Estimated by a model fitted to DFT

surrogate HSE06 run on 4H-carborundum [P63mc], Si self-interstitial next to a substitutional Sn impurity at the C site (Si_i–Sn_C) finished: complex binding energy (positive if bound) for (Sn_C-Si_i)⁺² from Sn_C⁰ + Si_i⁺² = 0.73 eV
ML-predicted HSE06 run on α-gallium mononitride, C interstitial defect next to a substitutional Sn impurity at the Ga site (C_i–Sn_Ga) (remark: shallow levels aren't counted) finished: (0/+1) CTL above the VBM = 2.33 eV
surrogate HSE06 run on zincblende indium monophosphide, Cu interstitial defect next to a substitutional Nb impurity at the In site (Cu_i–Nb_In) finished: complex binding energy (positive if bound) for (Nb_In-Cu_i)⁺¹ from Nb_In⁰ + Cu_i⁺¹ = 0.34 eV
ML-HSE06 run on monoclinic zirconium(IV) oxide [P21/c], substitutional Si impurity at the Zr site next to a substitutional Ge impurity at the Zr site (Si_Zr–Ge_Zr) finished: complex binding energy (positive if bound) for (Ge_Zr-Si_Zr)⁺¹ from Ge_Zr⁰ + Si_Zr⁺¹ = 0.66 eV
ML-estimated HSE06 run on β-gallium sesquioxide [C2/m], substitutional Ti impurity at the Ga site next to a substitutional Na impurity at the Ga site (Ti_Ga–Na_Ga) (remark: shallow levels aren't counted) finished: (0/+1) CTL above the VBM = 0.78 eV
ML-estimated HSE06 run on alpha-aluminum(III) oxide, substitutional Zn impurity at the Al site next to a substitutional B impurity at the Al site (Zn_Al–B_Al) finished: complex binding energy (positive if bound) for (B_Al-Zn_Al)⁻³ from B_Al⁻² + Zn_Al⁻¹ = -0.38 eV
surrogate HSE06 run on wurtzite ZnO [P63mc], Hf on Zn's site next to interstitial Cu (remark: shallow levels aren't counted) finished: (+3/+4) CTL above the VBM = 0.17 eV
estimated HSE06 run on bixbyite diindium trioxide, H interstitial defect next to a substitutional As impurity at the In site (H_i–As_In) finished: complex binding energy (positive if bound) for (As_In-H_i)⁺³ from As_In⁺² + H_i⁺¹ = -0.25 eV
ML-HSE06 run on diamond-cubic Ge [Fd-3m], B on Ge's site next to H on Ge's site finished: complex binding energy (positive if bound) for (B_Ge-H_Ge)⁻⁴ from B_Ge⁻¹ + H_Ge⁻³ = -1.34 eV
ML-predicted HSE06 run on hexagonal boron nitride, substitutional La impurity at the B site next to a substitutional In impurity at the B site (La_B–In_B) (remark: shallow levels aren't counted) finished: (0/+1) CTL below the CBM = 3.9 eV
ML-HSE06 run on monoclinic hafnium(IV) oxide, substitutional F impurity at the O site next to a substitutional B impurity at the Hf site (F_O–B_Hf) (remark: shallow levels aren't counted) finished: (+1/+2) CTL above the VBM = 0.44 eV
ML-estimated HSE06 run on β-trisilicon tetranitride, substitutional Zr impurity at the Si site next to a substitutional As impurity at the N site (Zr_Si–As_N) finished: complex binding energy (positive if bound) for neutral pair from neutral constituents = -0.04 eV
surrogate HSE06 run on 2H-MoS2 [P63/mmc], Al on Mo's site next to C on S's site finished: complex binding energy (positive if bound) for neutral pair from neutral constituents = 0.61 eV
ML-estimated HSE06 run on hexagonal lanthanum sesquioxide, substitutional Te impurity at the O site next to a substitutional Al impurity at the La site (Te_O–Al_La) (remark: shallow levels aren't counted) finished: (+4/+6) CTL above the VBM = 0.88 eV
ML-HSE06 run on CuAu-type GaInAs2, As vacancy next to an As vacancy (V_As–V_As), an ordered alloy finished: complex binding energy (positive if bound) for (V_As-V_As)⁺¹ from V_As⁺¹ + V_As⁺¹ + e⁻ = 0.15 eV
estimated HSE06 run on hafnium(IV) silicate (HfSiO4) [I41/amd], H interstitial defect next to a substitutional La impurity at the Hf site (H_i–La_Hf) finished: complex binding energy (positive if bound) for (La_Hf-H_i)⁰ from La_Hf⁻¹ + H_i⁺¹ = 0.53 eV
estimated HSE06 run on hafnium zirconate (HfZrO4) [Pc], substitutional Ta impurity at the Zr site next to a substitutional Sc impurity at the Hf site (Ta_Zr–Sc_Hf), an ordered alloy finished: complex binding energy (positive if bound) for n-type limit, EF = Ec = -0.34 eV
surrogate HSE06 run on wurtzite AlN [P63mc], Sr on Al's site next to Ti on Al's site (remark: shallow levels aren't counted) finished: (0/+1) CTL above the VBM = 0.77 eV
surrogate HSE06 run on rutile germanium(IV) oxide, substitutional P impurity at the Ge site next to a substitutional Be impurity at the Ge site (P_Ge–Be_Ge) (remark: shallow levels aren't counted) finished: (−1/0) CTL above the VBM = 1.03 eV
ML-HSE06 run on elemental silicon-I, substitutional Cl next to substitutional Bi (Cl_Si–Bi_Si) (remark: shallow levels aren't counted) finished: (0/+1) CTL above the VBM = 0.73 eV
surrogate HSE06 run on ZB gallium monoarsenide, substitutional Zr impurity at the Ga site next to a substitutional Si impurity at the Ga site (Zr_Ga–Si_Ga) finished: complex binding energy (positive if bound) for (Si_Ga-Zr_Ga)⁰ from Si_Ga⁺¹ + Zr_Ga⁺¹ + 2 e⁻ = -0.22 eV
ML-estimated HSE06 run on antiferrodistortive strontium titanium trioxide, substitutional Nb impurity at the Sr site next to a substitutional Ge impurity at the Ti site (Nb_Sr–Ge_Ti) finished: complex binding energy (positive if bound) for (Ge_Ti-Nb_Sr)⁺³ from Ge_Ti⁰ + Nb_Sr⁺³ = 0.05 eV
ML-predicted r²SCAN run on beryllium monoxide (BeO) [P63mc], As–vacancy pair moving on the O sublattice, wurtzite, q = +1 finished: migration barrier = 3.67 eV
ML-predicted HSE06 run on rutile TiO2 [P42/mnm], Al on Ti's site next to Si on Ti's site finished: complex binding energy (positive if bound) for (Al_Ti-Si_Ti)⁻¹ from Al_Ti⁻¹ + Si_Ti⁰ = 0.06 eV
estimated HSE06 run on gallium monophosphide (GaP) [F-43m], Ta interstitial migration, zinc-blende, q = +3 finished: migration barrier = 1.79 eV
ML-predicted HSE06 run on cuprite red copper oxide, Cu vacancy next to a substitutional Ta impurity at the Cu site (V_Cu–Ta_Cu) finished: complex binding energy (positive if bound) for (Ta_Cu-V_Cu)⁰ from Ta_Cu⁺¹ + V_Cu⁻¹ = 0.99 eV
estimated r²SCAN run on lithium metatantalate (LiTaO3) [R3c], Sn interstitial migration, rhombohedral, q = 0 finished: migration barrier = 0.87 eV
estimated HSE06 run on carbon (C) [Fd-3m], substitutional Zn next to substitutional Al (Zn_C–Al_C) finished: complex binding energy (positive if bound) for (Al_C-Zn_C)⁰ from Al_C⁰ + Zn_C⁰ = 3.99 eV
estimated HSE06 run on alpha-quartz SiO2 [P3221], vacancy of Si next to interstitial Cu (remark: shallow levels aren't counted) finished: (0/+1) CTL below the CBM = 5.21 eV
ML-predicted HSE06 run on zincblende SiGe, vanadium interstitial defect next to a substitutional Se impurity at the Ge site, an ordered alloy finished: complex binding energy (positive if bound) for (Se_Ge-vanadium_i)⁰ from Se_Ge⁰ + vanadium_i⁰ = 1 eV
ML-predicted HSE06 run on 2H-tungsten(IV) selenide, substitutional Sr impurity at the W site next to a substitutional Mo impurity at the W site (Sr_W–Mo_W) finished: complex binding energy (positive if bound) for (Mo_W-Sr_W)⁺¹ from Mo_W⁰ + Sr_W⁺¹ = 0.08 eV
surrogate HSE06 run on 2H-tungsten(IV) sulfide, substitutional Si impurity at the W site next to a substitutional P impurity at the W site (Si_W–P_W) finished: complex binding energy (positive if bound) for (P_W-Si_W)⁻¹ from P_W⁻¹ + Si_W⁰ = 0.21 eV